Estimated by a model fitted to DFT

{"compound": "bcc Cs(111)/rhombohedral ZnGeO₃(0001) stack", "method": "ML-r2SCAN+rVV10", "remark": "this method failed a lab check: work of separation", "ideal work of separation [J m⁻²]": 0.93}